Surrogate-model predictions

ML-predicted r2SCAN+rVV10 run on orthorhombic Hf3AlN(001)/tetragonal molybdenum dioxide (100) finished: work of separation (WoS) = 3.06 J/m²
ML-predicted r2SCAN+rVV10 run on hexagonal calcium monophosphide (10-10)/cubic sodium chloride (100) finished: work of separation (WoS) = 0.56 J/m²
ML-predicted r2SCAN+rVV10 run on tetragonal Pt3Ge(101)/B2 PrMg(100) finished: work of separation (WoS) = 3.74 J/m²
ML-predicted r2SCAN+rVV10 run on orthorhombic scandium(III) sulfide (001)/tetragonal InGaAs2(100) [zincblende (110)] finished: work of separation (WoS) = 0.53 J/m²
ML-predicted r2SCAN+rVV10 run on δ-NbN(100)/monoclinic niobium triselenide (10-1) finished: work of separation (WoS) = 0.92 J/m²
ML-predicted r2SCAN+rVV10 run on gold(001)/hafnium oxide (001) (tetragonal zirconia type) interface (remark: this method failed a lab check: a work of adhesion's change between two substrates) finished: interfacial cleavage energy = 0.66 J/m²
ML-predicted r2SCAN+rVV10 run on Pnma SrY2O4(100) on R-3m RbLuS2(0001) finished: work of separation (WoS) = 0.81 J/m²
ML-predicted r2SCAN+rVV10 run on tetragonal dimolybdenum boride (001)/monoclinic hafnium tritelluride (001) finished: work of separation (WoS) = 2.48 J/m²
ML-predicted r2SCAN+rVV10 run on hexagonal Zr5Si3(0001)/hexagonal Ta4AlC3(0001) finished: work of separation (WoS) = 4.31 J/m²
ML-predicted r2SCAN+rVV10 run on cubic cobalt disilicide (111)/orthorhombic FeAl6(111) finished: work of separation (WoS) = 2.51 J/m²
ML-predicted r2SCAN+rVV10 run on Pt3Sn(111)/hafnium oxide (110) (polar orthorhombic hafnia type) interface (remark: this method failed a lab check: a work of adhesion's change between two substrates) finished: interfacial cleavage energy = 1.5 J/m²
ML-predicted r2SCAN+rVV10 run on perovskite Ti3AlC(111)/cubic strontium sulfide (100) (remark: this method failed a lab check: work of separation) finished: work of separation (WoS) = 1.05 J/m²
ML-predicted r2SCAN+rVV10 run on tetragonal Ta2Ni(101)/orthorhombic SrSi6N8(100) (remark: this method failed a lab check: work of separation) finished: work of separation (WoS) = 3.31 J/m²
ML-predicted r2SCAN+rVV10 run on bcc tungsten(110)/fcc silver(111) finished: work of separation (WoS) = 3.34 J/m²
ML-predicted r2SCAN+rVV10 run on orthorhombic Cu2SnTe3(010)/hexagonal palladium silicide (11-21) finished: work of separation (WoS) = 1.1 J/m²
ML-predicted r2SCAN+rVV10 run on Im-3m Na(110) on R-3m Ti8C5(01-15) finished: work of separation (WoS) = 1.13 J/m²